Machine-learning estimates, not calculations

## Im3̄m Mo (110)/Pnnm CuSe₂ (010)
surrogate r²SCAN+rVV10 results
work of separation per unit area: 3.32 J m⁻²